## Fe2Ni4F [Cmmm, #65]
ML-r²SCAN results
G-modulus: 69 GPa

## amorphous As32Al10S58
an ML model of a learned potential results
mass density (ρ): 2.91 g/cm³

## Sc3Ga2 [P4/mbm], (301) surface
ML-r²SCAN results
specific surface energy: 1.46 J m-2

## Ba2MgWO6 [I4/m, #87], neutral vacancy on the oxygen sublattice (V_O), O-rich
ML-r²SCAN results
ΔEf: 6.25 eV